Q: What does ML-r²SCAN+rVV10 give for amorphous 41.9Al2O3–52.9SiO2–5.1Ta2O5 (mol%) (remark: a learned potential made the glass)?
A: The energy of formation is -3.08 eV atom⁻¹.

Q: What does ML-r²SCAN+rVV10 give for a-Sb14In9Te77 (remark: a learned potential made the glass)?
A: The energy of formation is -0.02 eV atom⁻¹.